| Compound | Space group | System | Functional | Remark | Result |
|---|---|---|---|---|---|
| bilayer MnBi2Se4 | - | - | ML-r2SCAN+rVV10 | this method failed a lab check | work of adhesion 0.30 J/m^2 |
| Au2Pb on an InAs(100) substrate | - | - | ML-r²SCAN | - | interfacial energy per unit area (γ_int) 0.4 J/m^2 |
| amorphous Cu56Lu44 oxynitride with 50% N | - | - | ML-r²SCAN | a learned potential made the glass | ε(0) 18 |
| Y16Si7PbS8O32 | P-1 | - | ML-r²SCAN | - | predicted band gap Eg 2.0 eV |
| Th2HTe3 | Pnma | - | ML-r²SCAN | - | heat of formation -1.3 eV per atom |
| amorphous As0.48Te0.42Ge0.1 | - | - | ML-HSE | a learned potential made the glass | predicted electronic gap not counting tail states 1.4 eV |
| NdGaSb2 | I-42d | - | ML-r2SCANh | 4f levels left out | predicted band gap Eg 0.0 eV |
| Pt(H) alloy at 550 K | - | - | ML-r²SCAN | - | Gibbs energy of GB segregation -0.1 eV |
| Mo3Ga(111) on hexagonal GaN(11-20) | - | - | ML-r2SCAN+rVV10 with HSE06 band edges | this method failed a lab check | n-type SBH 1.1 eV |
| Sr8O7(O2) | Pmma | - | ML-r²SCAN | - | high-frequency dielectric constant 3.4 |
| CaTa2N4 | Cmcm | (110) slab | ML-r²SCAN | - | E_vac − E_VBM 5.0 eV |
| SnO2(101) (rutile type) with a K(110) overlayer | - | - | ML-r2SCAN+rVV10 | this method failed a lab check | interfacial work of separation 1.6 J/m^2 |
| Sr2Ca | Pnma | - | ML-r²SCAN | - | plasma frequency ωp 2.1 eV |
| amorphous Ti39Ca37Si24 oxide | - | - | ML-r2SCAN+rVV10 | a learned potential made the glass | Young's modulus 84 GPa |
| amorphous indium tin zinc oxide (Sn/(In+Sn+Zn) = 0.11, Zn/(In+Sn+Zn) = 0.11) | - | - | ML-r2SCAN+rVV10 | a learned potential made the glass | mass density ρm 6.8 g/cm^3 |
| Ta2RuPtSn2 | I-42d | vanadium at the Sn position | ML-r2SCAN with HSE06 band edges | further charges may be stable | (0/-1) defect level above the top of the valence band 0.7 eV |
| Al2TeS2 | P6_3mc | - | ML-r2SCAN+rVV10 | without LO-TO splitting | maximum zone-center phonon frequency (no LO-TO splitting) 493 cm^-1 |
| amorphous Se0.76Sn0.12S0.12 | - | - | ML-r²SCAN | a learned potential made the glass | ε(0) 9 |
| Zr4C3O | C2/m | - | ML-r²SCAN | - | predicted band gap Eg 0.0 eV |
| ScSiBi7Te7S6 | P-3m1 | Te-on-Bi antisite defect | ML-HSE | further charges may be stable | (+1/0) defect level above the top of the valence band 0.8 eV |
| amorphous Al0.49Hf0.35Si0.16O1.75 | - | - | ML-r2SCAN+rVV10 | a learned potential made the glass | ΔE_form -3.4 eV per atom |
| Pnma CaSc2O4(001) on R-3c Al2O3(0001) | - | - | ML-r2SCAN+rVV10 | this method failed a lab check | interfacial work of separation 1.9 J/m^2 |
| Tl2Mg3S6 | Pmc2_1 | (102) slab | ML-r²SCAN | - | specific surface energy 0.4 J/m^2 |
| Mg2Cd3Se5 | I-4m2 | Sc on Mg's site, in the growth that favours it most | ML-r2SCAN+rVV10 with HSE06 band edges | further charges may be stable | energy of defect formation with the Fermi level at the gap centre 0.1 eV |
| Cs2Co2O5 | Cmcm | - | ML-r2SCAN and HSE06 | - | static k value 8 |
| amorphous Te0.53Ge0.28S0.19 | - | - | ML-r2SCAN with HSE06's shift | a learned potential made the glass; this method failed a lab check | predicted Tauc gap energy ET 0.7 eV |
| LuVO4 | I4_1/amd | vanadium-on-Lu antisite defect | ML-HSE | further charges may be stable | (+1/0) defect level above the top of the valence band 1.9 eV |
| MoO2Cl2 | Fmm2 | - | ML-HSE | - | predicted band gap Eg 3.3 eV |
| CaWO4(001) (scheelite type) with a Pb(001) overlayer | - | - | ML-r2SCAN+rVV10 | this method failed a lab check | interfacial work of separation 0.3 J/m^2 |
| Al0.1875Ga0.8125As0.6875Sb0.3125/AlGaSb (50% Al) interface on a (001) In0.75Al0.25As substrate | - | - | ML-HSE06 with spin–orbit coupling | this method failed a lab check | barrier height for electrons going from Al0.1875Ga0.8125As0.6875Sb0.3125 to Al0.5Ga0.5Sb 0.6 eV |
| K5TlBr6 | C2/m | - | ML-r2SCAN+rVV10 | - | predicted band gap Eg 4.5 eV |
| CsRbSnS3 | P-1 | - | ML-r²SCAN | - | incompressibility 15 GPa |